Estimates, from a fitted model

Columns: ML-estimated formation enthalpy per atom [eV/atom]; ML-estimated Debye characteristic temperature [K]; ML-estimated thermal conductivity [W/m·K]; ML-estimated nanoindentation hardness [gigapascals]; ML-estimated volume per atom [Å³ per atom]
Ti2Te: -0.62 290 4.13 3.8 19.30
LiEuN: -0.87 330 4.09 4.2 16.26
SiAl$_3$: -0.02 430 96 2.4 16.85
CsNdF4: -3.94 240 1.67 1.6 18.59
Fe$_{2.21}$Cr$_{0.2}$Al$_{0.35}$O$_4$: -1.98 590 6.7 10 10.28
Li$_2$Tm$_2$Nb$_2$P$_8$O$_{29}$: -2.76 430 2.52 6.8 13.30
Se$_2$WCl$_{12}$: -0.63 150 0.98 0.9 27.0
LaO$_2$: -3.27 410 6.0 6.3 14.99
TbOF: -4.21 410 5.00 6.1 13.45
FeAlAsO$_5$: -2.16 450 3.20 5.7 12.81
Ta$_3$Te$_8$: -0.38 160 4.49 2.0 27.5
RbCaAsO$_4$: -2.40 360 2.32 3.0 16.00
Y$_5$In$_3$: -0.54 220 1.90 2.4 28.6
Na2Te5: -0.43 150 0.75 0.74 33.1
Zr3Mn8Al28: -0.32 560 9.9 6.9 15.18
MgSi$_4$: -0.01 520 6.8 6.5 19.10
Li6Zn23: -0.17 350 84 1.9 14.98
NaRb2CeCl6 (Fm-3m, no. 225): -2.44 190 0.83 0.9 31.6
Y5H24: -0.39 510 5.3 3.7 8.80
B$_{4.222}$C$_{0.97}$Co$_{0.03}$: -0.12 1400 82 30 7.56
PrAgS$_2$: -1.55 250 1.02 1.5 22.4
Tl2GeI4: -0.53 110 0.313 0.46 39.1
Cl$_3$CsGe$_{0.9}$Sn$_{0.1}$ (R3m): -1.55 160 0.495 0.8 32.2
TiCo$_2$Au: -0.29 370 30.8 4.9 13.27